Estimates, from a fitted model

For each compound: ML-estimated Debye temperature [K]; ML-estimated average volume per atom [Å³]; ML-estimated volume modulus [GPa]; ML-estimated ΔH_f [eV/atom]; ML-estimated thermal conductivity [W/(cm K)]
Rh2Sn2Tl: 230 19.54 100 -0.39 0.198
Al5OsHo: 420 17.45 110 -0.49 0.222
ScTaTiV: 240 18.31 100 0.00 0.165
PbAg4O4: 170 15.42 79 -0.42 0.0109
OsLiS3: 290 16.87 65 -0.72 0.0473
PrV2: 190 19.84 73 0.09 0.078
Fe2SrTe2O: 210 23.5 42 -1.14 0.0171
Tm2Si3Ni: 390 17.60 110 -0.83 0.152